Machine-learned estimates follow: all values approximate what the named method would give, and none is a calculation or measurement. Some random noise has been added.

In this work, the bulk-to-interface segregation energy for the C-on-Ge substitution in the interfacial region of amorphous La0.6Al0.4O1.5/Ge(001) (remark: an idealized interface; a learned potential made the glass) at the ML-estimated r2SCAN level is -1.5 eV.
With ML-estimated r2SCAN, the segregation energy (minimum dopant energy over interface sites minus its energy within the semiconductor) for the W interstitial placed at the TiN-on-Si(111) interface (remark: an idealized interface) is -2.27 eV.
Method: ML-estimated r2SCAN; property: dopant segregation energy (positive if the dopant prefers the semiconductor interior to every interface site); structure: an interstitial Na atom sitting between the Ga film and the SiGe(001) surface (remark: an idealized interface); value: -1.7 eV.
The table lists the ML-estimated r2SCAN minimum segregation energy (interface minus semiconductor interior, at the most favourable site) for the P-on-Ge substitution where Lu3Si5 (AlB2 type with ordered vacancies) meets Ge(111) (remark: an idealized interface) as -1.8 eV.
Entry for Hf5Ge3 on Ge(111) with a single As atom replacing Ge at the interface (remark: an idealized interface): ML-estimated r2SCAN segregation energy (minimum dopant energy over interface sites minus its energy within the semiconductor) = -1.32 eV.
ML-estimated r2SCAN | C substituting for Ge at the amorphous Sc0.9Si0.1O1.55/Ge(001) interface (remark: an idealized interface; a learned potential made the glass) | best-site segregation energy (interface minus semiconductor interior) | -1.1 eV
